Estimates, from a fitted model

# ML-estimated band gap [electronvolts]; ML-estimated nanoindentation hardness [GPa]
Sb0.12Bi0.88SI 1.60 0.73
KRbBr2 6.93 0.083
SrAg$_{2}$SnS$_{4}$ 1.59 1.57
cesium hexabromohafnate 4.20 0.67
BAs$_{0.6}$P$_{0.4}$ 1.88 22.6
K$_{2}$Ga$_{2}$Se$_{5}$ 2.16 1.29
Al$_{0.88}$B$_{0.12}$As 1.99 6.3
SrTi2Ga2O8 3.96 6.7